# Output of a DFT surrogate for known or invented materials (not first-principles results)

With ML-DFT-r2SCAN, we obtain for rhombohedral AsF6In [R-3] a me* of 0.95 m_e.

With ML-r2SCAN+U, we obtain for monoclinic Na3O16V5 [Cm] a me* of 8.0 m_e.

With ML-r2SCAN+rVV10, we obtain for hexagonal K4Se4Si [P-62m] a me* of 0.38 m_e.

Calculations on orthorhombic Au3PSe4 [Ccc2] with ML-DFT-r2SCAN yield a me* of 0.43 m_e.

With ML-DFT-r2SCAN, we obtain for orthorhombic Ge4O7Zn [Cmcm] a me* of 0.81 m_e.

With ML-r2SCAN+rVV10, we obtain for trigonal Br6GaHfNa [P-31c] a me* of 2.34 m_e.

With ML-DFT-r2SCAN, we obtain for GaLiO6Si2 clinopyroxene [C2/c] a me* of 0.48 m_e.

With ML-DFT-r2SCAN, we obtain for monoclinic Bi2Cs2GeO6 [C2/m] a me* of 0.71 m_e.